cubic Rb3AsSe4 in I-43m by ML-r2SCAN+rVV10 → mh* 1.98 m0
monoclinic Na2Sc3S8 in C2/m by ML-r2SCAN+rVV10 → estimated VBM–CBM gap 0.00 eV
Fm-3m Tl2PtCl6(111) on P42/mnm MgF2(110) by ML-r2SCAN+rVV10 (remark: this method failed a lab check) → W_sep 0.29 J m⁻²
As0.21Te0.18S0.61 glass by ML-r2SCAN+rVV10 (remark: a learned potential made the glass) → per-atom formation energy 0.04 eV per atom
SrZnGa in P63/mmc by ML-r2SCAN → shear modulus 27.9 GPa
monoclinic TlAg2RhCl8 in P2/m, neutral V_{Tl}, Tl-rich by ML-r2SCAN+rVV10 → formation enthalpy 3.49 eV
rhombohedral Y7Ti12B12 in R-3m, neutral V_{Y}, Y-rich by ML-r2SCAN → formation enthalpy 2.60 eV
monoclinic Rb2AuPO4 in Cc, at 300 K by ML-r2SCAN → isotopically pure κph 0.71 W/(m K)
cubic LiMn2In in Fm-3m by ML-r2SCAN → formation energy -0.08 eV per atom
ScMgRhSn in F-43m by ML-r2SCAN → electron effective mass m* 1.04 m0
tetragonal RbTlBaO3 in I4/mcm by ML-r2SCAN → formation energy -1.65 eV per atom
LaIr2 contact on β-Ga2O3(-201) by ML-r2SCAN → specific interfacial energy -1.30 J m⁻²